crystalline Nb3HfC4/a-ZrO2 interface
functional: ML-r2SCAN
remark: a learned potential made the glass
work of separation with slabs frozen at the interface geometry: 1.91 J/m^2